To the reader: each result here is what a machine-learned model estimates the named functional would give, not a calculation or measurement. Some random noise has been added.

Question: For Pt(001) on PtCoO2(11-20) with Ti at an areal density of 5.8 nm^-2 between them (remark: this method has passed no lab check, and failed one on pairs that react), what is the relaxed film-substrate work of separation in ML-r2SCAN+rVV10? Answer: about 3.4 J m-2.
At the ML-r2SCAN+rVV10 level, the relaxed work of separation (cost per unit area of detaching the film, with the impurity on the more favourable face) for the K(110)/WSi2(001) interface after the addition of O at 2.33 monolayer coverage (remark: this method has passed no lab check, and failed one on pairs that react) is about 2.48 J m-2.
Turning to the CoAl(110)/Co-terminated CoSi(111) interface after the addition of a sheet density of 9.0e14 Cl atoms per cm² (remark: not checked against measurements), the ML-DFT (r2SCAN) interfacial work of separation amounts to 0.2 J m-2.
Evaluating the interfacial work of separation for CuPd(110) deposited over 1/3 ML of C on tetragonal zirconia-type HfO2(101) (remark: not checked against measurements) with ML-DFT (r2SCAN) gives about 0.7 J m-2.
Checked the ML-r2SCAN+rVV10 relaxed work of separation for a layer of Au(111) on a substrate of NbC(110) with O impurities at 1.1e15 cm⁻² sandwiched between them (remark: this method has passed no lab check, and failed one on pairs that react) and got about 0.6 J m-2.
The short answer is that the ML-DFT (r2SCAN) separation energy per unit area (after relaxation, impurity kept on the side that minimizes the energy) for an overlayer of Pb(001) on TaSi2(11-21) with an amount of F equivalent to 1 ML at the buried interface (remark: not checked against measurements) is about 0.30 J m-2.
The ML-r2SCAN+rVV10 result for the work of separation after relaxation of the Cu(111)-on-baddeleyite-type HfO2(-111) interface carrying 1.1e15 F atoms per square centimetre (remark: this method failed a lab check: a work of adhesion's change between two substrates) is 1.35 J m-2.
Based on ML-r2SCAN+rVV10, the relaxed work of separation (cost per unit area of detaching the film, with the impurity on the more favourable face) for the Cu(111)/Ni2Si(210) junction incorporating 6.4e14 atoms/cm² of Cr (remark: this method has passed no lab check, and failed one on pairs that react) is estimated at 3.1 J m-2.
Applied to corundum-type Ga2O3(11-20) coated with Au(111), with a sheet density of 1.3e15 N atoms per cm² at the boundary (remark: this method failed a lab check: a work of adhesion's change between two substrates), ML-r2SCAN+rVV10 gives the film-substrate work of separation (including relaxation, with the impurity remaining on the surface where it is more stable) as 0.4 J m-2.
For Mo(110) in contact with LaAlO3(10-14) across an interface containing N at 3/4 monolayer coverage (remark: this method failed a lab check: a work of adhesion's change between two substrates), the relaxed separation energy per unit area at the ML-r2SCAN+rVV10 level of theory is about 1.8 J m-2.
At the ML-r2SCAN+rVV10 level, the relaxed work of separation (cost per unit area of detaching the film, with the impurity on the more favourable face) for the W(110)/LaAlO3(11-20) stack with 1.2e15 atoms/cm² of N between the layers (remark: this method failed a lab check: a work of adhesion's change between two substrates) is 1.23 J m-2.
If ML-r2SCAN+rVV10 is used for the CuZn(110)-on-Pd2Si(10-11) interface carrying 3.5e14 C atoms per square centimetre (remark: this method has passed no lab check, and failed one on pairs that react), the resulting relaxed interfacial work of separation is 2.4 J m-2.
The ML-r2SCAN+rVV10 result for the relaxed work of separation of a film of Bi(0001) on V-terminated V2AlC(0001) with a sheet density of 3.5e14 S atoms per cm² at the interface (remark: this method has passed no lab check, and failed one on pairs that react) is 0.9 J m-2.
If you need the impurity-modified work of separation for Y2SiO5(-111) coated with Ni(111), with 6.6e14 H atoms per square centimetre at the boundary (remark: this method failed a lab check: a work of adhesion's change between two substrates), ML-r2SCAN+rVV10 gives 1.2 J m-2.
Within ML-r2SCAN+rVV10, the interfacial work of separation (both surfaces relaxed, impurity retained by the one that binds it more strongly) for the interface between Ni(111) and corundum-type Al2O3(11-20) containing 9.8e14 atoms/cm² of C (remark: this method failed a lab check: a work of adhesion's change between two substrates) comes to 0.9 J m-2.
In this work, the relaxed adhesion energy (work per area to split the interface, minimized over which surface keeps the impurity) for a layer of Ni(111) on a substrate of ZrN(110) with 1.2e15 atoms/cm² of O sandwiched between them (remark: this method has passed no lab check, and failed one on pairs that react) at the ML-r2SCAN+rVV10 level is 1.3 J m-2.
The ML-DFT (r2SCAN) functional places the relaxed interfacial work of separation for Sn(100) bonded to ReB2(11-20) with 1.3e15 atoms/cm² of N in between (remark: not checked against measurements) at 0.76 J m-2.
For the Ag(001)/Mo2C(111) boundary decorated with 4.1e14 B atoms per square centimetre (remark: not checked against measurements), the relaxed work of separation (impurity left on the energetically preferred surface) at the ML-DFT (r2SCAN) level of theory is 2.0 J m-2.
